Compound	Symmetry	Case	Theory	Remark	Result
Fe$_3$CrB$_8$	P6/mmm	-	ML-r2SCAN, quasi-harmonic to first order	-	mean linear thermal expansion coefficient at 300 K from r2SCAN 7.0 ppm/K
Au$_2$O$_7$Se$_2$	Pba2	interstitial H	ML-r2SCAN+rVV10 with HSE06 band edges	further charges may be stable	trap level E$_t$ − E$_v$ (+/0) 2.05 eV
MoGa$_2$In$_3$Ti$_2$F$_{18}$	P2$_1$/c	-	ML-r2SCAN+U	-	hole effective mass 5.2 m₀
SrPdSe	I4/mmm	-	ML-hybrid DFT (HSE06)	-	predicted band-gap energy 0.38 eV